Machine-learning estimates, not calculations

Pm-3m CoAl(110) on Fd-3m YPt2(110) by ML-predicted r2SCAN+rVV10 -> ideal work of separation 3.43 J/m^2
P63/mmc TiSe(10-10) on P-62m Pt2Ge(10-10) by ML-predicted r2SCAN+rVV10 -> ideal work of separation 2.11 J/m^2
TiSe (10-10)/ScAl3 (110) by ML-predicted r2SCAN+rVV10 -> ideal work of separation 1.29 J/m^2
NiAs (10-10)/KBiS2 (10-14) by ML-predicted r2SCAN+rVV10 (remark: this method failed a lab check: work of separation) -> ideal work of separation 0.45 J/m^2
Hf (0001) on top of N-terminated antiperovskite-type Ti3AlN (001) by ML-predicted r2SCAN+rVV10 (remark: this method has passed no lab check, and failed one on pairs that react) -> ideal work of separation 3.71 J/m^2
ScGe2 (010)/BaGeF6 (01-12) by ML-predicted r2SCAN+rVV10 (remark: this method failed a lab check: work of separation) -> ideal work of separation 0.98 J/m^2
Ir4Si5 (001)/Sc2O2S (0001) by ML-predicted r2SCAN+rVV10 (remark: this method failed a lab check: work of separation) -> ideal work of separation 2.14 J/m^2
ilmenite-type CaSnO3 (10-14)/AlAs (110) by ML-predicted r2SCAN+rVV10 -> ideal work of separation 1.84 J/m^2
Bi (0001)/Fe (100) by ML-predicted r2SCAN+rVV10 -> ideal work of separation 1.75 J/m^2
Zn (10-10)/CaHCl (001) by ML-predicted r2SCAN+rVV10 (remark: this method failed a lab check: work of separation) -> ideal work of separation 0.27 J/m^2
NbGe2 (10-11)/CuAl2 (101) by ML-predicted r2SCAN+rVV10 -> ideal work of separation 2.58 J/m^2
Pd (100)/Ca3WO6 (010) by ML-predicted r2SCAN+rVV10 (remark: this method failed a lab check: work of separation) -> ideal work of separation 1.46 J/m^2